Estimated by a model fitted to DFT

According to ML-DFT-HSE06, interstitial Cu next to interstitial Cu in monoclinic HfO2 in P21/c has a complex binding energy ((Cu_i-Cu_i) (q = +2) formed from Cu_i (q = +1) + Cu_i (q = +1), positive means attraction) of 0.14 eV. According to ML-DFT-r2SCAN, diffusion of the Bi_C-V_C complex in SiC in F-43m (3C, -2 charge state) has a migration barrier of 4.91 eV. According to ML-estimated DFT-HSE06, H_i-Sc_B in h-BN has a complex binding energy (neutral pair from neutral constituents, positive means attraction) of 1.73 eV. At the ML-predicted DFT-HSE06 level, Si_i-Cu_i in Si-I shows a complex binding energy (neutral pair from neutral constituents, positive means attraction) of 1.43 eV.